Neural-network predictions for possibly hypothetical materials (not calculations):

With ML-DFT-r2SCAN, we obtain for Ti2RuCa2 (space group P4/mbm) a vibrational free energy (600 K) of -157 meV/atom.